Learned estimates of DFT results for real and hypothetical materials (not first-principles results):

Task: estimate the ML-r2SCAN result for Mn3Ru4O12 in P1 (remark: without LO-TO splitting).
Answer: highest optical phonon frequency at Γ 679 cm⁻¹

Task: estimate the ML-HSE06 result for Sc2MoOsO8 in I-42m.
Answer: formation energy per atom -2.34 eV atom⁻¹

Q: What does ML-RPBE give for the (02-21) surface plane of Fe2Co3Mg in P-3m1?
A: The specific surface energy is 1.99 J m⁻².

Task: estimate the ML-r²SCAN, quasi-harmonic to first order result for La5Bi3 in Pmmm.
Answer: mean linear thermal expansion coefficient at 300 K from r2SCAN 12.5 ppm/°C

Task: estimate the ML-r2SCAN result for Rb4Mg2Nb6Si8O35 in P2/m.
Answer: modulus of rigidity (G) 47.5 GPa

Task: estimate the ML-r2SCAN result for a neutral V vacancy in Li8TaV7O24 in R3 (V-rich).
Answer: defect formation enthalpy ΔH_f 11.55 eV

Task: estimate the ML-r2SCAN result for Pd2Ge on Ga2AsSb(110).
Answer: interface energy 0.53 J m⁻²

Task: estimate the ML-r²SCAN and HSE06 result for MnAl2SeO3 in P1.
Answer: ε_inf 3.51